Predictions of a model fitted to DFT

Calculations on the interface of In0.1875Al0.6875Ga0.125N with In0.125Al0.1875Ga0.6875N, pseudomorphic on GaN(0001) with ML-HSE06+SOC yield a predicted first layer's gap of 3.70 eV. With ML-HSE06+SOC, we obtain for the interface of gallium phosphide with Al0.8125Ga0.1875As0.8125P0.1875, pseudomorphic on Al0.125Ga0.875P(110) a predicted first layer's gap of 2.26 eV. Calculations on the interface of gallium arsenide with Al0.5Ga0.5As0.6875P0.3125, pseudomorphic on GaAs(001) with ML-HSE06+SOC yield a predicted first layer's gap of 1.30 eV. With ML-HSE06+SOC, we obtain for the interface of GeSn (Sn fraction 0.125) with SiGe (Ge fraction 0.3125), pseudomorphic on Si0.5Ge0.5(110) a predicted first layer's gap of 0.191 eV. With ML-HSE06+SOC, we obtain for the interface of InAlP (In fraction 0.0625) with InGaAs (In fraction 0.1875), pseudomorphic on Al0.4375Ga0.5625P(110) a predicted first layer's gap of 2.11 eV. With ML-HSE06+SOC, we obtain for the interface of GaAsSb (Sb fraction 0.6875) with AlGaSb (Al fraction 0.0625), pseudomorphic on In0.5Al0.5As(001) a predicted first layer's gap of 0.64 eV. With ML-HSE06+SOC, we obtain for the interface of In0.375Al0.25Ga0.375As with Al0.1875Ga0.8125As0.3125P0.6875, pseudomorphic on InP(001) a predicted first layer's gap of 1.03 eV. Calculations on the interface of ZnS0.25Se0.4375Te0.3125 with In0.25Ga0.75As0.6875P0.3125, pseudomorphic on GaAs(001) with ML-HSE06+SOC yield a predicted first layer's gap of 1.93 eV. Calculations on the interface of AlGaAs (Al fraction 0.9375) with Zn0.25Mg0.75S0.6875Se0.3125, pseudomorphic on GaAs(110) with ML-HSE06+SOC yield a predicted first layer's gap of 1.98 eV. Calculations on the interface of Al0.3125Ga0.6875As0.5P0.5 with InGaP (In fraction 0.9375), pseudomorphic on GaAs(001) with ML-HSE06+SOC yield a predicted first layer's gap of 1.84 eV. Calculations on GaAs0.5P0.5/Al0.375Ga0.625P on GaAs(001) with ML-HSE06+SOC yield a predicted first layer's gap of 1.72 eV. Calculations on the interface of GaAlSb (Ga fraction 0.1875) with Hg0.1875Mg0.8125Se0.875Te0.125, pseudomorphic on In0.9375Ga0.0625P(001) with ML-HSE06+SOC yield a predicted first layer's gap of 1.00 eV.